Within ML-r2SCAN+rVV10, thallium bismuth telluride (TlBiTe₂) in R3̄m is found to have a hole effective mass m_p* of 0.184 m_e.
C₉H₁₃ClN₂O₅ in P1̄ was studied in ML-r2SCAN+rVV10, where its hole effective mass m_p* equals 10.1 m_e.
Rb₃Mg₂MnF₉ in P3̄m1 was studied in ML-r2SCAN+U, where its hole effective mass m_p* equals 22.0 m_e.
Al₂Se₂O in C2/m was studied in ML-r2SCAN+rVV10, where its hole effective mass m_p* equals 1.02 m_e.
In₃GaSe₆ in Cmc2₁ was studied in ML-r2SCAN+rVV10, where its hole effective mass m_p* equals 1.09 m_e.
C9H14N2O6 in P21 was studied in ML-r2SCAN+rVV10, where its hole effective mass m_p* equals 10.2 m_e.
Within ML-r2SCAN, BeSnGe₂As₄ in I4̄ is found to have a hole effective mass m_p* of 0.297 m_e.
La3BiS6 in R-3 was studied in ML-r2SCAN, where its hole effective mass m_p* equals 2.04 m_e.